- IrIn (110) surface (Pnma, #62): ML-RPBE adsorption energy of O by RPBE 0.9 eV
- AcTiSi (P4/nmm), (001) surface: an ML model of the study of adsorption in HSE06+D4 (starting from r²SCAN's structures) adsorption energy of COOH by HSE06+D4 -2.1 eV
- Y3Pt3Sb4 (I-43d), (110) surface: ML-RPBE adsorption energy of C by RPBE 3.3 eV
- MgPd5Ag2 (001) surface (I4/mmm, #139): an ML model of the study of adsorption in HSE06+D4 (starting from r²SCAN's structures) adsorption energy of S by HSE06+D4 -1.7 eV
- Ru6AlGe (P4/mmm), (112) surface: an ML model of the study of adsorption in HSE06+D4 (starting from r²SCAN+rVV10's structures) adsorption energy of S by HSE06+D4 -2.3 eV
- LaYSi4W4C2 (113) surface (P4/mmm, #123): ML-RPBE adsorption energy of O by RPBE -1.6 eV
- Co7Ge2 (10-1) surface (P21/m, #11): an ML model of the study of adsorption in HSE06+D4 (starting from r²SCAN's structures) adsorption energy of OH by HSE06+D4 -0.2 eV
- Zn3TeS2 (11-20) surface (P3m1, #156): an ML model of the study of adsorption in HSE06 (starting from r²SCAN+rVV10's structures) adsorption energy of O by HSE06 1.9 eV
- Fe13Cu2Ge4 (Cmcm), (010) surface: ML-RPBE adsorption energy of CH3 by RPBE 0.9 eV
- CsPdSe (001) surface (P21/c, #14): an ML model of the study of adsorption in HSE06 (starting from r²SCAN+rVV10's structures) adsorption energy of O by HSE06 1.8 eV
- In2Al3Sb5 (010) surface (Pmn21, #31): ML-RPBE adsorption energy of H by RPBE 0.7 eV
- Hf32Sc4Sn2C2O31 (Pmmm), (021) surface: ML-RPBE adsorption energy of H by RPBE -0.8 eV
- Ru3PtAl4 (001) surface (Pmmm, #47): ML-RPBE adsorption energy of O by RPBE -0.1 eV
- manganese aluminate (21-34) surface (R-3, #148): ML-RPBE adsorption energy of CO by RPBE -0.4 eV
- Ti3W3B8 (001) surface (Pmm2, #25): an ML model of the study of adsorption in HSE06+D4 (starting from r²SCAN's structures) adsorption energy of H2O by HSE06+D4 -1.1 eV
- BiCuIrO5 (P-1), (11-1) surface: ML-BEEF-vdW, on RPBE's structures adsorption energy of OH by BEEF-vdW 0.4 eV
- HfZr2N3 (103) surface (Immm, #71): ML-DFT-r2SCAN adsorption energy of CO by r2SCAN -1.2 eV
- CoIr3 (111) surface (Pm-3m, #221): an ML model of the study of adsorption in HSE06+D4 (starting from r²SCAN's structures) adsorption energy of N by HSE06+D4 -0.6 eV
- RuFe2B4 (Immm), (112) surface: ML-RPBE adsorption energy of S by RPBE -1.2 eV
- CoMnB2O5 (01-1) surface (P-1, #2): an ML model of the study of adsorption in HSE06+D4 (starting from r²SCAN's structures) adsorption energy of H by HSE06+D4 0.8 eV
- Ti4GaGe2Rh (10-1) surface (P2/m, #10): ML-DFT-r2SCAN adsorption energy of O by r2SCAN -2.1 eV
- V2IrS6 (Pmma), (001) surface: ML-RPBE adsorption energy of Cl by RPBE 0.7 eV
- InP (F-43m), (111) surface: ML-RPBE adsorption energy of CO by RPBE -0.2 eV
- CaLaCu4 (121) surface (Imm2, #44): ML-RPBE adsorption energy of CO by RPBE -1.0 eV
- GeNiGa (P-62m), (11-21) surface: ML-RPBE adsorption energy of H by RPBE 0.0 eV
- NiSnAsPdS2 (100) surface (P-4, #81): ML-RPBE adsorption energy of H by RPBE 0.0 eV
- Ba2Mg3Ga2 (C2/m), (11-2) surface: an ML model of the study of adsorption in HSE06+D4 (starting from r²SCAN's structures) adsorption energy of N by HSE06+D4 -0.9 eV
- Ti2CuGe4 (Cmcm), (001) surface: ML-RPBE adsorption energy of Cl by RPBE -0.9 eV
- YPdGe (Cmcm), (130) surface: an ML model of the study of adsorption in HSE06 (starting from r²SCAN's structures) adsorption energy of CH3 by HSE06 0.5 eV
- Zn3Ru3Pd2 (010) surface (Pmm2, #25): ML-RPBE adsorption energy of H by RPBE -0.2 eV
- Pt2AgSn4 (11-20) surface (R-3m, #166): ML-BEEF-vdW, on RPBE's structures adsorption energy of N by BEEF-vdW 1.5 eV
- La3Rh2 (11-20) surface (R-3c, #167): ML-DFT-r2SCAN adsorption energy of H by r2SCAN -0.7 eV